According to ML-HSE, a C_S center in NaInSiS4 (I-4) (remark: further charges may be stable) has an ε(0/-) − Ev of 2.17 eV.
At the ML-r2SCAN with HSE06 band edges level, a H_P center in Be2Ge2As3P (C2) (remark: further charges may be stable) shows an ε(+/0) − Ev of 0.41 eV.
According to ML-HSE06 + SOC, the In0.125Al0.8125Ga0.0625As0.1875P0.8125–GaAs heterointerface, strained to GaAs (110) (remark: this method failed a lab check) has a ΔEc (second layer relative to the first layer) of 0.01 eV.
At the ML-r2SCAN+rVV10 with HSE06 band edges level, F-43m GaP (110) contacted by P63/mmc Ta2GaC (0001) (remark: this method failed a lab check) shows a ΦBn of 0.94 eV.
At the ML-r²SCAN level, the V4As3/SiGe (001) interface shows an interfacial energy γ of 1.21 J/m^2.
According to ML-r²SCAN, BaAlGe5O2N7 (P1) has an electron effective mass of 0.34 m0.
According to ML-r2SCAN+D3, amorphous Ga15Ge28Si16Te31Se10 (at.%) (remark: a learned potential made the glass) has a formation energy of -0.07 eV per atom.
At the ML-r2SCAN+rVV10 with HSE06 band edges level, an Al_Ti center in titanium disulfide (R-3m) (in the growth regime where the defect forms most readily) (remark: further charges may be stable) shows a midgap formation energy of 0.73 eV.
According to ML-r²SCAN, La3Ga5 (Pnma) has a plasma frequency of 1.80 eV.
According to ML-GGA-PBEsol, NbMgMnH (C2/m) has an elastic shear modulus of 47.4 GPa.
At the ML-r2SCAN+rVV10 level, bilayer CrSe2 (remark: this method failed a lab check) shows an interfacial work of separation of 0.441 J/m^2.
According to ML-HSE06 + SOC, Al0.25Ga0.75P/In0.0625Al0.9375As on GaAs(001) (remark: this method failed a lab check) has a ΔEv (first layer relative to the second layer) of 0.06 eV.
At the ML-r2SCAN+U+rVV10 level, Ba2HgTeO6 (C2/m) shows an electron effective mass of 0.37 m0.
At the ML-r2SCAN+rVV10 with HSE06 band edges level, Cmcm LaRh(010) on P-3m1 CaO2H2(0001) (remark: this method failed a lab check) shows a ΦBn of 1.03 eV.
At the ML-r2SCAN+rVV10 level, HgPb2Bi2 (P21/m) shows an estimated bandgap of 0.00 eV.
According to ML-r2SCAN+rVV10, amorphous Al0.51La0.32Hf0.13Y0.04O1.08N0.32 (remark: a learned potential made the glass) has a formation energy of -3.00 eV per atom.
At the ML-HSE level, La15HfO16(O2)8 (Cm) shows an estimated bandgap of 1.53 eV.
At the ML-r2SCAN+rVV10 level, RuAl (110) in contact with W-terminated WC (0001) (remark: this method failed a lab check) shows an ideal work of separation (W_sep) of 5.17 J/m^2.
According to ML-r2SCAN+rVV10, amorphous SiO2–GeO2–B2O3 (65.2 mol% SiO2, 26.1 mol% GeO2, 8.7 mol% B2O3) (remark: a learned potential made the glass) has a modulus of elasticity in tension of 52.5 GPa.
At the ML-r2SCAN+rVV10 level, RbHg2Br5 (P21/m) (remark: without LO-TO splitting) shows a highest Γ-point phonon frequency of 240 cm⁻¹.
At the ML-r2SCAN+rVV10 level, Mg2CdAs2 (P42/nmc) (temperature: 300) shows an average LTC at 300 K excluding isotope scattering, from r2SCAN Boltzmann transport calculations of 1.60 W/(m K).
According to ML-r2SCAN+rVV10, monolayer PbI2 on Ag(110) has an unrelaxed separation energy per unit area of 0.43 J/m^2.
According to an ML model of a learned potential, amorphous Sn11Te46S43 has a density (d) of 4.44 g/cm^3.
According to ML-r²SCAN, ScHf3Co4 (Pmmm) has a plasma frequency of 4.36 eV.